Estimates, from a fitted model

Columns: ML-estimated fundamental gap [electron volts]; ML-estimated room-temperature thermal conductivity [W m⁻¹ K⁻¹]
GaN0.88As0.12: 2.34 28.6
MgGa2Se3Cl2O8: 4.77 1.94
Rb2Ce2Ga2S7: 2.58 1.05
DyI6Li2O18: 4.23 0.99
YbKTe2: 1.63 1.39
BiSCl0.2I0.8: 1.57 0.66
CsBaSbS4: 2.74 0.76
Tm3Fe5O12: 1.89 5.4
Bi2S2.76O0.24: 1.11 0.75
Ba3FeTe4: 1.39 0.93
Rb0.95K0.05HgSeCl: 2.74 0.407
Rb4Nb2S11: 2.29 1.04
P41212 BaPd2S3: 1.40 1.69
Nb2Y2PbO9: 3.69 1.46
Fm-3m Sn0.14Ca0.86Se: 2.56 1.77
Rb2Hg0.02Cd0.98Ge2S6: 2.83 0.80